Estimates, from a fitted model

Each compound, then its ML-estimated fundamental band gap [electron-volts]
Gd0.75Pr0.25BrO: 5.03
Cu₁.₆₇Ag₀.₃₃CdSnSe₄: 0.93
N₂Nd₆O₈Sn: 2.75
Te₃Y₂: 1.15
BrInSe: 2.49
FeH₅INa₃O₉: 2.55
SnHg₀.₉₇Mg₀.₀₃GeS₄ [No. 40]: 2.22
GaNO₄S₂: 4.45
Cu₀.₄₇₂Ag₀.₇₅Ga₅.₁₈₇Se₇.₅₉₁: 1.76
Cu₃NbS₃.₉₄Se₀.₀₆: 2.57
Ba₀.₈Sr₁.₂In₂O₅: 3.15
Zn2Sn2SbP3: 1.17
Cd₀.₉₉Ga₀.₀₁O: 2.53
Cs₂.₁Rb₀.₉Bi₂Br₆Cl₃: 2.66
In8Te11.5S3.5: 1.19
Br₇Er₂SeTl: 2.80
ClCoTe: 1.29
CuH₂MoO₁₁Sm₄: 2.43
Ba0.3Cu0.7TiO3: 1.91
Br₄In₂V [No. 164]: 1.85
AgInS₀.₇₈Se₁.₂₂: 1.52
Tl0.94Ag0.06SbTe3: 0.35
F₁₂Ga₂LiNa₄Rb: 8.70
Gd₀.₉₈Eu₀.₀₁Tb₀.₀₁Al₀.₉₅Fe₀.₀₅O₃: 4.98
CaGaInSe₄: 2.46
CdNa₂O₇Ta₂ [No. 63]: 3.91
Ag₃As₀.₈O₀.₂Se₃: 1.68
Ag₆ISbSe₅: 1.02
Na3Ca(BO2)5: 4.46
F₀.₇H₁.₃: 11.71
K2CN1.88O0.12: 4.26
GeIn₂Na₂O₆: 3.69